formula & theory & Schottky barrier Φ$_{n}$ [eV] \\
\hline
ZnWO$_{4}$(010)/Pt(001) interface & ML-r2SCAN+rVV10 with HSE06 band edges & 1.19 \\
V(110) on Nb2O5(111) (B-type pentoxide structure) & ML-r2SCAN+rVV10 with HSE06 band edges & 0.27 \\